Estimates for ideal, clean interfaces

TaB2(10-11) (P6/mmm) deposited on Mo2N(100) (I4_1/amd) / ML-estimated r²SCAN+rVV10 / work of separation: 3.11 J/m²
P6/mmm ZrB2(10-11) on P42/mnm Ti2N(110) / ML-estimated r²SCAN+rVV10 / work of separation: 3.97 J/m²
R-3 Mo3Te4(11-20) on P63/mmc MoSe2(0001) / ML-estimated r²SCAN+rVV10 (remark: this method failed a lab check: work of separation) / work of separation: 0.22 J/m²
Bi2Sn2O7(110) (Fd-3m) deposited on C(110) (Fd-3m) / ML-estimated r²SCAN+rVV10 / work of separation: 1.74 J/m²
Cmcm TaB(111) on Fm-3m TiC(100) / ML-estimated r²SCAN+rVV10 / work of separation: 3.35 J/m²
Cu3Sn(100) (Pmmn) deposited on V3S(101) (I-42m) / ML-estimated r²SCAN+rVV10 / work of separation: 2.59 J/m²
RbErO2(10-14) (R-3m) deposited on CuI(110) (F-43m) / ML-estimated r²SCAN+rVV10 / work of separation: 0.45 J/m²
Al(111) (Fm-3m) deposited on CuI(110) (F-43m) / ML-estimated r²SCAN+rVV10 (remark: this method failed a lab check: work of separation) / work of separation: 0.7 J/m²
Sb2TeSe2(0001) (R3m) deposited on Ca3V2O8(100) (C2/m) / ML-estimated r²SCAN+rVV10 / work of separation: 0.32 J/m²
NbN(10-10) (P-6m2) deposited on TiIr3(100) (Pm-3m) / ML-estimated r²SCAN+rVV10 / work of separation: 3.61 J/m²
Pt2Ge3(100) (Pnma) deposited on FeCo(110) (Pm-3m) / ML-estimated r²SCAN+rVV10 / work of separation: 3.35 J/m²
C2/m CoGe(100) on P63/mmc Ru(0001) / ML-estimated r²SCAN+rVV10 / work of separation: 3.91 J/m²
YPt3(100) (Pm-3m) deposited on Cr3C2(100) (Pnma) / ML-estimated r²SCAN+rVV10 / work of separation: 4.83 J/m²
Pnma GdAlO3(001) on P42/nmc ZrO2(100) / ML-estimated r²SCAN+rVV10 / work of separation: 2.29 J/m²
Be(0001) (P6_3/mmc) deposited on Al2O3(11-23) (R-3c) / ML-estimated r²SCAN+rVV10 (remark: this method failed a lab check: work of separation) / work of separation: 1.46 J/m²
P-6m2 ZrTe(11-20) on I41/amd TiO2(101) / ML-estimated r²SCAN+rVV10 (remark: this method failed a lab check: work of separation) / work of separation: 1.19 J/m²
In2O3(110) (Ia-3) deposited on YAlO3(001) (Pnma) / ML-estimated r²SCAN+rVV10 / work of separation: 2.17 J/m²
Pm-3n V3Sb(110) on Ia-3 Lu2O3(110) / ML-estimated r²SCAN+rVV10 (remark: this method failed a lab check: work of separation) / work of separation: 2.39 J/m²
WC(10-11) (P-6m2) deposited on MgO(100) (Fm-3m) / ML-estimated r²SCAN+rVV10 (remark: this method failed a lab check: work of separation) / work of separation: 0.95 J/m²
TaNi2(112) (I4/mmm) deposited on SnF3(100) (Fm-3m) / ML-estimated r²SCAN+rVV10 (remark: this method failed a lab check: work of separation) / work of separation: 2.81 J/m²
Pt2Si3(10-10) (P6_3/mmc) deposited on TiAl(110) (P4/mmm) / ML-estimated r²SCAN+rVV10 / work of separation: 2.89 J/m²
Ca4Al6O13(100) (I-43m) deposited on AlSb(100) (F-43m) / ML-estimated r²SCAN+rVV10 / work of separation: 1.1 J/m²
C2/c BiO2(111) on Fm-3m Cs2TeBr6(111) / ML-estimated r²SCAN+rVV10 / work of separation: 0.33 J/m²
Fm-3m Au(111) on Pnma PbBr2(100) / ML-estimated r²SCAN+rVV10 (remark: this method failed a lab check: work of separation) / work of separation: 0.36 J/m²